Estimated by a model fitted to DFT

At the ML-predicted r2SCAN+rVV10 level, hexagonal TiB₂(101̄1) on a tetragonal Sn(110) substrate shows a W_sep of 1.99 J m-2.
At the ML-predicted r2SCAN+rVV10 level, pyrochlore Bi₂Ru₂O₇(111) on a cubic Nb₃Sn(111) substrate shows a W_sep of 4.48 J m-2.
At the ML-predicted r2SCAN+rVV10 level, perovskite Ti₃AlC(111) on a cubic V₃Sn(111) substrate shows a W_sep of 4.4 J m-2.
According to ML-predicted r2SCAN+rVV10, P-421c Pd4Se(110) on P63mc InN(10-10) (remark: this method failed a lab check: work of separation) has a W_sep of 2.5 J m-2.
At the ML-predicted r2SCAN+rVV10 level, hcp Er(0001) on a fergusonite GdNbO₄(010) substrate (remark: this method failed a lab check: work of separation) shows a W_sep of 1.91 J m-2.
According to ML-predicted r2SCAN+rVV10, wurtzite CuI(112̄0) on a hexagonal CdSe(112̄0) substrate has a W_sep of 0.67 J m-2.
According to ML-predicted r2SCAN+rVV10, half-Heusler NdPdBi(100) on an orthorhombic BeSiN₂(010) substrate has a W_sep of 1.53 J m-2.
According to ML-predicted r2SCAN+rVV10, cubic Nb₃Pt(100) on an orthorhombic Nb₃B₄(001) substrate has a W_sep of 4.58 J m-2.
At the ML-predicted r2SCAN+rVV10 level, P-3m1 Ta2C(0001) on Pm-3m ZrRh3(111) shows a W_sep of 5.46 J m-2.
At the ML-predicted r2SCAN+rVV10 level, CrB-type NiB(010) on a trigonal SrZn₂As₂(101̄1) substrate (remark: this method failed a lab check: work of separation) shows a W_sep of 1.07 J m-2.
According to ML-predicted r2SCAN+rVV10, I4/m Ti5Te4(110) on P63/mmc Cd(10-11) has a W_sep of 0.81 J m-2.
At the ML-predicted r2SCAN+rVV10 level, Rh(111) bonded to Ti-terminated Ti₂AlC(0001) (remark: this method has passed no lab check, and failed one on pairs that react) shows a W_sep of 6.13 J m-2.